Output of a DFT surrogate for materials that may not exist (not first-principles results)

compound; space group; case; functional; remark; ionization potential (IP) [eV]
Ta2SrBa3S9; P6_3/mmc, #194; (0001)-oriented surface; ML-DFT-r2SCAN; -; 4.34
Ac2TiO5; Pbcn, #60; (111)-oriented surface; ML-DFT-r2SCAN; -; 5.35
Pb2LaCl2F5; Cmcm; (131) surface; ML-r2SCAN+rVV10; -; 7.02
LaCl3; P6_3/m, #176; (10-10)-oriented surface; ML-r2SCAN+rVV10; -; 8.13
Ga2PdSe4; I4/m, #87; (101)-oriented surface; ML-DFT-r2SCAN; -; 5.83
BiHgMgLi; F-43m, #216; (210)-oriented surface; ML-r2SCAN+rVV10; -; 4.02
ScCuBa2Se4; P4/mmm, #123; (101)-oriented surface; ML-DFT-r2SCAN; -; 4.39
AlBa2SbO5; Cmc2_1, #36; (010)-oriented surface; ML-DFT-r2SCAN; -; 4.20
GeSn2O6; Cmmm; (010) surface; ML-DFT-r2SCAN; -; 7.76
Ga2BP3O12; P63/m; (10-10) surface; ML-DFT-r2SCAN; -; 8.33
Sn2KCsP2; P3m1, #156; (11-20)-oriented surface; ML-DFT-r2SCAN; -; 3.07
Ge2B2O7; P-1, #2; (010)-oriented surface; ML-DFT-r2SCAN; -; 8.17
WGeAs2O8; C2/m, #12; (11-2)-oriented surface; ML-DFT-r2SCAN; -; 6.89
alpha-AlLiSi2O6; -; (110)-oriented surface; ML-DFT-r2SCAN; -; 7.94
C3H8NO6PZn; P21/c; (001) surface; ML-DFT-r2SCAN; -; 6.71
Mo2MgN2S2; P-3m1, #164; (0001)-oriented surface; ML-DFT-r2SCAN; -; 5.53
Pd2CrAlNaS6; Cccm, #66; (110)-oriented surface; ML-DFT-r2SCAN; -; 5.06
LuTlO3; P2_1/m, #11; (110)-oriented surface; ML-DFT-r2SCAN; -; 6.00
Fe2CaO4; P1, #1; (001)-oriented surface; ML-DFT-r2SCAN; -; 4.89
KSbS2; R-3m, #166; (0001)-oriented surface; ML-r2SCAN+rVV10; -; 2.04
MgRaO2; Pnma, #62; (101)-oriented surface; ML-r2SCAN+rVV10; -; 3.25
Cr6RaBaO20; P2_1/c, #14; (10-1)-oriented surface; ML-DFT-r2SCAN; -; 8.08
Ag4SiSe4; Cmcm, #63; (111)-oriented surface; ML-r2SCAN+rVV10; -; 5.39
Fr2ZrB2O6; R-3m, #166; (10-14)-oriented surface; ML-DFT-r2SCAN; -; 4.43
MoBaSe4; I4_1/a, #88; (001)-oriented surface; ML-r2SCAN+U+rVV10; -; 5.82
CuPdSbSe3; P212121; (001) surface; ML-DFT-r2SCAN; -; 5.20
BeCdSi2As4; I-4; (103) surface; ML-r2SCAN+rVV10; -; 5.29
Cd2Sr4As2S3; P-3m1, #164; (01-17)-oriented surface; ML-r2SCAN+rVV10; -; 3.74
Pt2Ni3Nd2Ba6O16; P2_1, #4; (301)-oriented surface; ML-DFT-r2SCAN; 4f levels left out; 3.37
PtSi2P4; R3m; (01-15) surface; ML-DFT-r2SCAN; -; 5.27
SnMgP2; P-4m2, #115; (100)-oriented surface; ML-DFT-r2SCAN; -; 5.53
TcNa2CsO4; I-42m, #121; (001)-oriented surface; ML-DFT-r2SCAN; -; 1.94